Machine-learning estimates for known or invented materials (not simulated directly)

At the ML-r2SCAN+rVV10 with HSE06 band edges level, CuZn (110)/1L GeSe (remark: this method failed a lab check) shows an n-type Schottky barrier height of 0.97 eV.
At the ML-HSE06 hybrid DFT level, Zn on Li's site in Li2Pt(IO3)6 (P3) (remark: further charges may be stable) shows a (+/0) CTL above the VBM of 2.35 eV.
At the ML-HSE06 hybrid DFT level, MgTa4O9 (P2/c) shows an electronic contribution to the dielectric constant of 6.59.
According to ML-r2SCAN meta-GGA, the (101) surface of Sc6RhN4 (I4/mmm) has an E_vac − E_F of 2.89 eV.
According to ML-r2SCAN with HSE06's shift, a-TiO2-Ta2O5-ZrO2 (molar ratio 83.2:8.1:8.6) (remark: a learned potential made the glass; this method failed a lab check) has an estimated Tauc band gap of 4.09 eV.
At the ML-r2SCAN+rVV10 level, Ga5GeBi3Se9 (Immm) shows an estimated energy gap of 0.00 eV.
According to ML-r2SCAN meta-GGA, TaAlBa4O8 (P2_1/c) (temperature: 300) has an average lattice thermal conductivity κ_L at 300 K without isotope scattering (Boltzmann transport equation, r2SCAN) of 1.42 W/m-K.
According to ML-r2SCAN meta-GGA, Rb2S2 (P-62m) has an E_form of -1.10 eV per atom.
At the ML-r2SCAN meta-GGA level, NbPd2Cu (Fmmm) shows an E_form of -0.26 eV per atom.
At the ML-HSE06 hybrid DFT level, Li3SbO3 (P2_1/m) shows an estimated energy gap of 3.77 eV.
According to ML-r2SCAN+rVV10, a-Ti52S34Ag14 (remark: a learned potential made the glass) has a modulus of elasticity of 105 GPa.
At the ML-r2SCAN meta-GGA level, LuNi5Sn7Ge7Ru14 (Cm) shows an estimated energy gap of 0.00 eV.
According to ML-HSE06 hybrid DFT, Zr3K5Cl12 (C2) has an estimated energy gap of 0.81 eV.
At the ML-r2SCAN meta-GGA level, the neutral V_Ru defect in RuAlSe4 (P2_1/c) (Ru-rich limit) shows an E_f of 1.55 eV.
At the ML-r2SCAN+rVV10 level, the BiYbO3 (111) surface (Ibca) shows an IP of 4.87 eV.
According to ML-r2SCAN+rVV10, NiSi2 (111)/1L BiOI has an unrelaxed W_sep of 0.28 J/m2.